Surrogate-model predictions for possibly hypothetical materials (not simulated directly):

We ran ML-r2SCAN meta-GGA on Co61Ni34Ti5 glass (remark: a learned potential made the glass) and found that its mass density ρm is 8.7 g/cm3. We ran ML-r2SCAN+rVV10 on Si0.76Y0.24O1.123N0.505 glass (remark: a learned potential made the glass) and found that its mass density ρm is 3.3 g/cm3. We ran ML-r2SCAN meta-GGA on Co81B14Mo5 glass (remark: a learned potential made the glass) and found that its mass density ρm is 8.7 g/cm3. When P10Se73Te17 glass is calculated with ML-r2SCAN+rVV10 (remark: a learned potential made the glass), the mass density ρm is 4.4 g/cm3.